Machine-learning estimates, not calculations

compound	method	remark	ideal work of separation (W_sep) [J/m^2]
orthorhombic ZnAs (100)/rhombohedral RbSmO2 (10-14) interface	ML-r2SCAN+rVV10	-	0.73
Pnma Sr3SiO(010) on Pnma BiF3(010)	ML-r2SCAN+rVV10	-	1.69
hexagonal Mo2GaC (0001)/orthorhombic SiS2 (100) interface	ML-r2SCAN+rVV10	this method failed a lab check: work of separation	2.09
cubic CsAu (110)/cubic GeTe (111) interface	ML-r2SCAN+rVV10	-	0.67